Surrogate-model predictions (not simulated directly):

Calculations on Hf5W2Fe (Fmmm, orthorhombic) with ML-r²SCAN yield a R at λ = 450 nm of 49.7 %.